Estimated by a model fitted to DFT

## PrB<sub>6</sub>(111) (Pm-3m)/CdBr<sub>2</sub>(0001) (P6<sub>3</sub>mc) [4H polytype]
ML-r2SCAN+rVV10 results
remark: this method failed a lab check: work of separation
work of separation W<sub>sep</sub>: 0.27 J m-2

## WSi<sub>2</sub>(110) (I4/mmm)/Sc<sub>5</sub>Si<sub>3</sub>(0001) (P6<sub>3</sub>/mcm)
ML-r2SCAN+rVV10 results
work of separation W<sub>sep</sub>: 3.18 J m-2

## Hf<sub>5</sub>Te<sub>4</sub>(110) (I4/m)/LaSF(001) (P4/nmm)
ML-r2SCAN+rVV10 results
remark: this method failed a lab check: work of separation
work of separation W<sub>sep</sub>: 0.75 J m-2

## Ni<sub>3</sub>Sn<sub>4</sub>(20-1) (C2/m)/Ag(100) (Fm-3m)
ML-r2SCAN+rVV10 results
work of separation W<sub>sep</sub>: 1.85 J m-2

## Pd<sub>13</sub>Te<sub>3</sub>(111) (Fd-3m)/HoHg(111) (Pm-3m)
ML-r2SCAN+rVV10 results
work of separation W<sub>sep</sub>: 3.82 J m-2

## TmTl(100) (Pm-3m)/Ag(100) (Fm-3m)
ML-r2SCAN+rVV10 results
work of separation W<sub>sep</sub>: 2.33 J m-2

## NbP(001) (I4<sub>1</sub>md)/C(100) (Fd-3m)
ML-r2SCAN+rVV10 results
remark: this method failed a lab check: work of separation
work of separation W<sub>sep</sub>: 5.96 J m-2

## Ta<sub>5</sub>Si<sub>3</sub>(110) (I4/mcm)/Cs<sub>2</sub>SnCl<sub>6</sub>(100) (Fm-3m)
ML-r2SCAN+rVV10 results
remark: this method failed a lab check: work of separation
work of separation W<sub>sep</sub>: 0.67 J m-2

## Pd<sub>3</sub>B(001) (Pnma)/AlGaN<sub>2</sub>(100) (Pmc2<sub>1</sub>) [wurtzite (11-20)]
ML-r2SCAN+rVV10 results
remark: this method failed a lab check: work of separation
work of separation W<sub>sep</sub>: 2.35 J m-2

## Cmcm TiSi2(001) on P4/nmm LiOH(001)
ML-r2SCAN+rVV10 results
remark: this method failed a lab check: work of separation
work of separation W<sub>sep</sub>: 0.43 J m-2

## SnSe(100) (Pnma)/RbYS<sub>2</sub>(0001) (R-3m)
ML-r2SCAN+rVV10 results
work of separation W<sub>sep</sub>: 0.22 J m-2

## PaAs(100) (Fm-3m)/Zr<sub>5</sub>Si<sub>3</sub>(10-10) (P6<sub>3</sub>/mcm)
ML-r2SCAN+rVV10 results
work of separation W<sub>sep</sub>: 2.83 J m-2